amorphous Te-Sb-Ga-Se (21 at.% Sb, 9 at.% Ga and 8 at.% Se, balance Te)
functional: ML-r2SCAN with HSE06's shift
remark: a learned potential made the glass; this method failed a lab check
predicted Tauc gap: 0.66 eV

amorphous Ti-W-Si-O (cation ratio Ti:W:Si = 70:24:6)
functional: ML-r2SCAN with HSE06's shift
remark: a learned potential made the glass; this method failed a lab check
predicted Tauc gap: 4.01 eV

amorphous Bi-Si-O (cation ratio Bi:Si = 59:41)
functional: ML-r2SCAN with HSE06's shift
remark: a learned potential made the glass; this method failed a lab check
predicted Tauc gap: 3.88 eV

amorphous Te-S-Ge (37 at.% S and 17 at.% Ge, balance Te)
functional: ML-r2SCAN with HSE06's shift
remark: a learned potential made the glass; this method failed a lab check
predicted Tauc gap: 0.87 eV

amorphous Hf59N26Zr15 oxide
functional: ML-r2SCAN with HSE06's shift
remark: a learned potential made the glass; this method failed a lab check
predicted Tauc gap: 4.18 eV

amorphous Sr49La22Cu15P14 oxide
functional: ML-r2SCAN with HSE06's shift
remark: a learned potential made the glass; this method failed a lab check
predicted Tauc gap: 4.27 eV

amorphous Hf-Te-Se (25 at.% Te and 22 at.% Se, balance Hf)
functional: ML-r2SCAN with HSE06's shift
remark: a learned potential made the glass; this method failed a lab check
predicted Tauc gap: 2.28 eV

amorphous Se-Sb-As (23 at.% Sb and 4 at.% As, balance Se)
functional: ML-r2SCAN with HSE06's shift
remark: a learned potential made the glass; this method failed a lab check
predicted Tauc gap: 1.23 eV

amorphous Ge-Te-As (27 at.% Te and 20 at.% As, balance Ge)
functional: ML-r2SCAN with HSE06's shift
remark: a learned potential made the glass; this method failed a lab check
predicted Tauc gap: 0.35 eV

amorphous Sc17In11Se72
functional: ML-r2SCAN with HSE06's shift
remark: a learned potential made the glass; this method failed a lab check
predicted Tauc gap: 1.62 eV

amorphous As42P11Se30Te17
functional: ML-r2SCAN with HSE06's shift
remark: a learned potential made the glass; this method failed a lab check
predicted Tauc gap: 1.00 eV

amorphous Se-S-Ge (23 at.% S and 18 at.% Ge, balance Se)
functional: ML-r2SCAN with HSE06's shift
remark: a learned potential made the glass; this method failed a lab check
predicted Tauc gap: 1.87 eV